{"formula": "Ga14WMo", "sg": "Cmmm", "xc": "ML-DFT-r2SCAN", "largest principal value of ωp [eV]": 4.5}
{"formula": "CrGe2B3F15", "sg": "P1", "xc": "ML-r2SCAN + SOC", "VB spin splitting [meV]": 0.2}